These calculated values have been blurred a little, so none is exact.

The predicted migration barrier Em in the [0 1 0] direction for Ni migration by the interstitial mechanism in YF3 (Pnma, orthorhombic, charge 0), using approximate HSE, is 1.2 eV.
Approximate HSE energy barrier for three-dimensional migration for interstitial Ni (Ni_{i}) diffusion in bixbyite O3Sc2 (Ia-3, cubic, 2+ charge state, unpaired electrons: 2): 1.81 eV.
Checked the approximate r²SCAN migration energy barrier Em parallel to the (0 0 1) plane for interstitial Ga (Ga_{i}) diffusion in AlN (3+ charge state) and got 1.34 eV.
The short answer is that the approximate r²SCAN energy barrier for three-dimensional migration for Pd migration by the interstitial mechanism in BeO (P63mc, wurtzite, charge +2) is 0.9 eV.
Evaluating the energy barrier for three-dimensional migration for Cl migration by the interstitial mechanism in CdTe (F-43m, zinc-blende, charge -1) with approximate HSE gives 0.62 eV.
